{"compound": "ZnMoO4", "space_group": "P2/c", "system": "neutral O vacancy, O-rich", "method": "ML-r2SCAN", "unrelaxed E_form [eV]": 4.9}